# Approximate values from a learned model for known or invented materials

Formula  Space group  System  Theory  Median relaxation time of heat-carrying phonons [ps]
Pd₆OF₁₁  C2  300 K  ML-r2SCAN+U  10